# Values estimated by a neural network (not calculations)

| crystal | symmetry | method | predicted band gap [eV] |
|---|---|---|---|
| InGaBH4N3 | P3m1 | ML-r²SCAN+rVV10 | 2.29 |
| Sr2VSnIF10 | P-1 | ML-r²SCAN+U+rVV10 | 1.42 |
| Li2Ca2In2Sb2Te7 | C2 | ML-r2SCAN meta-GGA | 0.59 |
| CuCdSi3As5 | C2221 | ML-r²SCAN+rVV10 | 0.65 |
| Zn5Mg4V6O24 | P-1 | ML-r²SCAN+U | 3.22 |
| CaGa6FeOs2Rh7 | Fddd | ML-r2SCAN meta-GGA | 0.00 |
| Sc3Pd3Y2 | P63/mcm | ML-r2SCAN meta-GGA | 0.00 |
| LuP2O2N3 | Pnma | ML-r²SCAN+U | 4.18 |
| BaPa2NiCF10 | Pmmm | ML-r2SCAN meta-GGA | 1.13 |
| V2Fe3PH21C6O24 | C2/c | ML-r²SCAN+U | 1.72 |
| Ba3Ir4Zn4 | I-43m | ML-r2SCAN meta-GGA | 0.00 |
| NiAl6Ga2 | P-62m | ML-r2SCAN meta-GGA | 0.00 |
| Zn2TiTe4 | P2 | ML-r²SCAN+rVV10 | 0.22 |
| Cu8Au3 | C2/m | ML-r2SCAN meta-GGA | 0.00 |
| Sc6C3As | P21/m | ML-r2SCAN meta-GGA | 0.00 |
| CaAuIn6 | P4/mmm | ML-r2SCAN meta-GGA | 0.00 |